Estimated by a model fitted to DFT

[ML-estimated HSE06] gallium(III) arsenide (GaAs), Be-for-Ga substitution neighboring the vanadium interstitial: binding energy (positive if they attract) (Be_Ga(-1) + vanadium_i(+1) → Be_Ga–vanadium_i(0)) = 0.54 eV
[ML-predicted HSE06] wurtzite GaN, Ge on the Ga site paired with a Hf_Ga substitution: binding energy (positive if they attract) (Ge_Ga(+1) + Hf_Ga(+1) + 2 e⁻ → Ge_Ga–Hf_Ga(0)) = -0.43 eV
[estimated HSE06] monoclinic ZrO2, nearest-neighbour pair of one In atom in place of a host Zr atom and one Ta atom in place of a host Zr atom: binding energy (positive if they attract) (between neutral defects) = 4.26 eV
[ML-estimated HSE06] α-Al2O3, nearest-neighbor pair of Ni on the Al site and a Cl_O substitution: binding energy (positive if they attract) (Cl_O(+1) + Ni_Al(+1) → Cl_O–Ni_Al(+2)) = 0.42 eV
[surrogate HSE06] cuprite Cu2O, Ti substituting for Cu and As occupying one Cu site on neighbouring sites: binding energy (positive if they attract) (As_Cu(+1) + Ti_Cu(+1) → As_Cu–Ti_Cu(+2)) = -0.34 eV
[ML-predicted HSE06] beta-SiC, Cl-on-C substitution and substitutional S on the Si site side by side: binding energy associated with Cl_C(+1) + S_Si(0) + e⁻ → Cl_C–S_Si(0) = 2.05 eV
[ML-HSE06] alpha-quartz SiO2 in P3221, interstitial Na next to interstitial O: binding energy (positive if they attract) (Na_i(+1) + O_i(-2) → Na_i–O_i(-1)) = 2.9 eV
[ML-HSE06] polar orthorhombic HfO2, interstitial C next to interstitial H (remark: shallow levels aren't counted): ε(-1/-3) − E_V = 4.57 eV
[surrogate HSE06] rutile GeO2, Li_i defect and C occupying one O site on neighbouring sites (remark: shallow levels aren't counted): CBM-referenced depth of ε(+3/+1) = 2.26 eV
[ML-HSE06] wurtzite AlN, Sn on Al's site next to Ta on Al's site: binding energy at E_F = the valence band's top = -1.05 eV
[surrogate r2SCAN] SnO2 in P42/mnm, interstitially diffusing Zr with charge +2, rutile: migration barrier = 1.31 eV
[surrogate HSE06] Si2N2O in Cmc21, interstitial manganese diffusion, orthorhombic, charge 0: migration barrier = 0.41 eV
[ML-predicted HSE06] bixbyite In2O3 in Ia-3, Mo on In's site next to Ti on In's site (remark: shallow levels aren't counted): +3/+2 level relative to the VBM = 2.07 eV
[ML-predicted r2SCAN] LaAlO3 in R-3c, In migration by the interstitial mechanism, rhombohedral, charge +1: energy barrier for diffusion (excluding formation) = 1.18 eV
[ML-estimated HSE06] h-BN in P63/mmc, one O atom in an interstitial position paired with Re occupying one B site at nearest-neighbour distance: complex binding energy, Re_B(+1) + O_i(-2) → Re_B–O_i(-1) = 4.16 eV
[estimated HSE06] α-SnO, Fe on Sn's site next to Fe on Sn's site: binding energy evaluated at the valence band's top = 0.07 eV
[ML-HSE06] bulk 2H-MoS2, H at an interstitial site adjacent to Mo on the S sublattice (remark: shallow levels aren't counted): ε(+1/0) referenced to the valence band edge = 0.73 eV
[surrogate r2SCAN] ZnO in P63mc, diffusing P interstitials carrying total charge +1, wurtzite: energy barrier for diffusion (excluding formation) = 1.21 eV
[ML-predicted HSE06] ceria (CeO2), 1NN complex of the C-on-O substitution with the Ba-on-Ce substitution (remark: shallow levels aren't counted): (+2/0) level measured from the valence band maximum = 2.58 eV
[ML-predicted HSE06] β-Si3N4, 1NN complex of Al on the Si sublattice with the La-on-Si substitution: fixed-charge binding energy for Al_Si(-1) + La_Si(-1) → Al_Si–La_Si(-2) = -0.66 eV
[ML-HSE06] CaF2 in Fm-3m, 1NN complex of a single Cr interstitial with the Be-on-Ca substitution: binding energy in the neutral charge state = 1.48 eV
[estimated HSE06] monoclinic Ga2O3, Al on Ga's site next to Sr on Ga's site: binding energy with pair and constituents neutral = 0.13 eV
[estimated r2SCAN] Y2O3 in Ia-3, As migration by the vacancy mechanism, bixbyite, on O's site, paired with a vacancy of O, charge +1: migration enthalpy = 2.3 eV
[surrogate HSE06] In0.5Ga0.5As, with In and Ga in alternate (001) planes (the real alloy is mostly random), potassium at an indium site paired with substitutional magnesium on the gallium sublattice (remark: shallow levels aren't counted): 0/-1 ionization level above the VBM = 0.18 eV
[ML-HSE06] diamond, one Bi atom in place of a host C atom adjacent to interstitial K (remark: shallow levels aren't counted): location of ε(0/-1) above the valence band edge = 5.24 eV
[ML-estimated HSE06] InGaZnO4 in P2/m, Ca on the Zn sublattice with As on the Ga sublattice as its nearest neighbour, an ordered alloy (remark: shallow levels aren't counted): transition level above valence band (+2/0) = 2.7 eV
[ML-predicted HSE06] TiO2 in I41/amd, diffusing Mo interstitials [+2], anatase: kinetic barrier to long-range diffusion = 1.53 eV
[ML-estimated HSE06] bixbyite Sc2O3, complex of an Al_Sc substitution and zinc in place of one scandium atom: pair binding energy at total charge -3 = 0.4 eV
[ML-predicted HSE06] BeO in P63mc, Ga migration by the interstitial mechanism, wurtzite, charge +3: rate-limiting migration barrier = 1.43 eV
[surrogate HSE06] tetragonal SrTiO3, In_Ti substitution next to a Be interstitial: binding energy for In_Ti(-1) + Be_i(+2) → In_Ti–Be_i(+1) = 0.03 eV
[surrogate HSE06] hexagonal La2O3, Mg on La's site next to interstitial Be (remark: shallow levels aren't counted): energy of the +1/-1 transition below the conduction band bottom = 1.07 eV
[estimated HSE06] HfSiO4 in I41/amd, interstitially diffusing Ag, q = -1, zircon-type: migration enthalpy = 0.25 eV